ML estimates (not first-principles results):

ML-DFT (r2SCAN) gives Co39P35Y26 glass (remark: a learned potential made the glass) a density ρ of 5.84 g/cc.
ML-r2SCAN+rVV10 gives amorphous 87.6ZnO·9.6Ga2O3·2.8In2O3 (remark: a learned potential made the glass) a density ρ of 5.53 g/cc.